ML-DFT (r2SCAN) gives InGaSnF9 [P1] a K0 of 23.6 GPa.
ML-DFT (r2SCAN) gives Ag₅Cl₂F₅ [P-1] a predicted electronic band gap of 0.00 eV.
ML-DFT (r2SCAN) predicts that intermetallic TiV₄W₅ [P4/mmm] has an enthalpy of formation of -0.03 eV per atom.
ML-DFT (r2SCAN) predicts that Sc/B site exchange in Sc₆Ga₂BC [Fm-3m] (charge: 0) has a ΔE for site exchange of a nearby atom pair of 5.85 eV.
ML-r²SCAN+rVV10 predicts that Cs₃Ca₃Ag₃AsBr₂Cl₁₃ [I4₁/a] has a predicted electronic band gap of 2.46 eV.
ML-r²SCAN+rVV10 with HSE06 band edges predicts that Os(0001) on ZnTiO₃(0001) has an electron Schottky barrier of 2.14 eV.
ML-DFT (r2SCAN) gives amorphous Al66Co12Hf22 (remark: a learned potential made the glass) a ΔEf of -0.21 eV per atom.
ML-DFT (r2SCAN) predicts that ThAlGe (thorium aluminum germanide) [I4₁md] has a predicted electronic band gap of 0.00 eV.
ML-DFT (r2SCAN) gives the Cu host with In solute at T = 550 K a ΔG_seg (bulk → GB) of -0.56 eV.
ML-DFT (r2SCAN) gives CsLa₃B₄O₁₁ [Ibam] an enthalpy of formation of -3.14 eV per atom.
ML-HSE06 with spin-orbit coupling gives PdHf₂S₄ (palladium hafnium sulfide) [P1] a predicted electronic band gap of 1.00 eV.
ML-DFT (r2SCAN) predicts that SrNb₂As₂O₉ [Fmm2] has a modulus of rigidity (G) of 40.8 GPa.
ML-DFT (r2SCAN) predicts that amorphous SiO₂/HfO₂ with a mixed-oxide dipole layer (50% Tb, 50% U) (remark: a learned potential made the glass; this method failed a lab check; the HfO2 is largely crystalline) has a threshold voltage shift of -0.199 V.
ML-DFT (r2SCAN) predicts that iron-tantalum-tungsten-boron metallic glass (49 at.% Fe, 8 at.% Ta, 8 at.% W and 35 at.% B) (remark: a learned potential made the glass) has a ΔEf of -0.03 eV per atom.
ML-r²SCAN+rVV10 predicts that amorphous hafnium-yttrium-phosphorus-hydrogen (34 at.% Hf, 21 at.% Y, 18 at.% P and 27 at.% H, 2.621 g/cm3) (remark: a learned potential made the glass) has a modulus of elasticity of 125 GPa.
ML-r²SCAN+D4 gives the (100) facet of Y₃S₄ (yttrium sulfide) [I-43d] a work function φ of 2.91 eV.